Formula; Symmetry; Theory; Result
Fr2CoNiF10; C2/m, No. 12; ML-r²SCAN+U; effective hole mass for density of states calculations 13 m_e
Sc2MnTa; Amm2, No. 38; ML-r²SCAN; spin polarization of the density of states at the Fermi level -4 %